(Cl2H6)(H2PSe4)2 (P21/c, monoclinic) was studied in ML-r²SCAN+rVV10 shifted to the HSE06 gap, where its Abbe number equals 8.6.
a V3Si contact on SiGe (110) was studied in ML-r²SCAN with HSE06 band edges (remark: this method failed a lab check), where its hole barrier equals 0.42 eV.
Within ML-r2SCAN, MgBe4S5 (P3m1, trigonal) is found to have a largest harvesting figure of 0.63 GPa.
Within ML-r2SCAN, La3NiIn5 (P-62m, hexagonal) is found to have an absorption of a small sphere in water (400 to 700 nm) of 14.3 μm²/μm³.
Within ML-r2SCAN, MgPd3O6 (Cmmm) is found to have a mean longitudinal polar phonon of 43.0 meV.
Within ML-r²SCAN+rVV10, a film of Bi (01-12) (R-3m) on TaMoN (001) (P4/nmm) is found to have a contact potential of 1.42 eV.
A substitutional Ag impurity at the Cd site (Ag_{Cd}) in ZnCd2SeS2 (Cmc21, orthorhombic) (optimal growth conditions for forming the defect) was studied in ML-r²SCAN+rVV10 with HSE06 band edges (remark: further charges may be stable), where its formation energy with Fermi level at valence band top (charge +1) equals 0.79 eV.
MnZrTe4 (P2/m, monoclinic) was studied in ML-r²SCAN+rVV10, where its volume equals 29.5 Å³/atom.
Si0.71875Ge0.28125/AlP0.625Sb0.375 on GaSb(110) was studied in ML-HSE06+SOC, where its predicted second layer's gap equals 0.82 eV.
Within ML-r²SCAN+SOC, KTl(HF2)2 (I422, tetragonal) is found to have a conduction spin splitting of 55.7 meV.
La3Rh2Ge2 (Immm, orthorhombic) was studied in ML-r2SCAN, where its resistivity times mean free path equals 23.8 ×10⁻¹⁶ Ω m².
Sr3HoRu2O9 (P63/mmc, hexagonal) was studied in ML-r2SCAN (remark: 4f levels left out), where its gap slope with pressure equals -2 meV/GPa.
Ca2V4MoWO16 (P-1, triclinic) was studied in ML-r²SCAN+U, where its distance to the next conduction band of its spin equals 0.06 eV.
Within ML-r²SCAN+U shifted to the HSE06 gap, BaVPuO6 (P21/c, monoclinic) is found to have an onset of direct absorption at 1 per μm of 3.19 eV.
Ba2GeS8O28 (P21/c) was studied in ML-r2SCAN, where its gap slope with pressure equals 47 meV/GPa.
Mg2Ta2CuNiSn (P4/mmm, tetragonal) was studied in ML-r2SCAN, where its highest plasma frequency equals 4.73 eV.